Machine-learning estimates, not calculations

surrogate r2SCAN+rVV10 predicts that Pm-3m BaNbO3(111) on R-3m B(10-11) (remark: this method failed a lab check: work of separation) has a work of interfacial separation of 3.37 J m-2.